Estimated by a model fitted to DFT

| formula | theory | remark | result |
|---|---|---|---|
| niobium diantimonide (001) (C2/m) on top of scandium antimonide (100) (Fm-3m) | ML-predicted r2SCAN+rVV10 | - | ideal work of separation (W_sep) 1.54 J/m2 |
| dicobalt boride (101) (I4/mcm) on top of vanadium monoboride (010) (Cmcm) | ML-predicted r2SCAN+rVV10 | - | ideal work of separation (W_sep) 4.97 J/m2 |
| MnPd(001) (P4/mmm) on top of Ba2PCl(10-14) (R-3m) | ML-predicted r2SCAN+rVV10 | this method failed a lab check: work of separation | ideal work of separation (W_sep) 1.24 J/m2 |
| P21/c MoO2(100) on P-3m1 Ti2O(0001) | ML-predicted r2SCAN+rVV10 | - | ideal work of separation (W_sep) 4.82 J/m2 |
| trivanadium silicide (100) (Pm-3n) on top of nickel antimonide (0001) (P6_3/mmc) | ML-predicted r2SCAN+rVV10 | - | ideal work of separation (W_sep) 4.23 J/m2 |
| I-42d MgGeP2(101) on I-42d MgGeAs2(001) | ML-predicted r2SCAN+rVV10 | - | ideal work of separation (W_sep) 1.44 J/m2 |
| antimony(01-15) (R-3m) on top of thallium chloride (110) (Pm-3m) | ML-predicted r2SCAN+rVV10 | this method failed a lab check: work of separation | ideal work of separation (W_sep) 0.27 J/m2 |
| Imm2 Cu2SnTe3(010) on I4/mcm Ta2B(211) | ML-predicted r2SCAN+rVV10 | - | ideal work of separation (W_sep) 2.3 J/m2 |
| potassium zinc fluoride (110) (Pm-3m) on top of copper gallium diselenide (110) (I-42d) | ML-predicted r2SCAN+rVV10 | - | ideal work of separation (W_sep) 0.65 J/m2 |
| copper aluminum ditelluride (001) (I-42d) on top of indium arsenide (100) (F-43m) | ML-predicted r2SCAN+rVV10 | - | ideal work of separation (W_sep) 1.78 J/m2 |
| indium(001) (I4/mmm) on top of Bi4Se3(0001) (R-3m) | ML-predicted r2SCAN+rVV10 | - | ideal work of separation (W_sep) 0.5 J/m2 |
| cobalt disilicide (111) (Fm-3m) on top of strontium zinc oxide (101) (Pnma) | ML-predicted r2SCAN+rVV10 | this method failed a lab check: work of separation | ideal work of separation (W_sep) 1.29 J/m2 |
| P63/mmc Ti2AlC(0001) on Fm-3m Ir(110) | ML-predicted r2SCAN+rVV10 | - | ideal work of separation (W_sep) 6.4 J/m2 |
| interface between barium(110) and B-terminated dimolybdenum boride (001) | ML-predicted r2SCAN+rVV10 | this method has passed no lab check, and failed one on pairs that react | separation work 2.2 J/m2 |
| TaRu(101) (P4/mmm) on top of Sr2GeSe4(010) (Ama2) | ML-predicted r2SCAN+rVV10 | this method failed a lab check: work of separation | ideal work of separation (W_sep) 1.62 J/m2 |
| Ru(0001) on TiAl-ended Ti3AlC(001) (antiperovskite structure) | ML-predicted r2SCAN+rVV10 | this method has passed no lab check, and failed one on pairs that react | separation work 4.38 J/m2 |
| barium peroxide (001) (I4/mmm) on top of zinc monoarsenide (010) (Pbca) | ML-predicted r2SCAN+rVV10 | - | ideal work of separation (W_sep) 0.48 J/m2 |
| Pm-3m ErMg(110) on Pca21 HfO2(110) | ML-predicted r2SCAN+rVV10 | this method failed a lab check: work of separation | ideal work of separation (W_sep) 2.7 J/m2 |
| Fm-3m ScS(100) on Pm-3m ScPt(110) | ML-predicted r2SCAN+rVV10 | - | ideal work of separation (W_sep) 1.31 J/m2 |
| FeNi3(110) (Pm-3m) on top of sodium nitrate (10-11) (R-3c) | ML-predicted r2SCAN+rVV10 | this method failed a lab check: work of separation | ideal work of separation (W_sep) 0.89 J/m2 |
| ytterbium(100) (Fm-3m) on top of osmium(10-10) (P6_3/mmc) | ML-predicted r2SCAN+rVV10 | - | ideal work of separation (W_sep) 3.35 J/m2 |
| P4/mbm Nb3Si2(110) on R-3m Ti5Al2C3(0001) | ML-predicted r2SCAN+rVV10 | - | ideal work of separation (W_sep) 4.13 J/m2 |
| P4mm BaTiO3(110) on Pnnm InS(101) | ML-predicted r2SCAN+rVV10 | - | ideal work of separation (W_sep) 0.67 J/m2 |
| Cu15Si4(110) (I-43d) on top of platinum(110) (Fm-3m) | ML-predicted r2SCAN+rVV10 | - | ideal work of separation (W_sep) 4.48 J/m2 |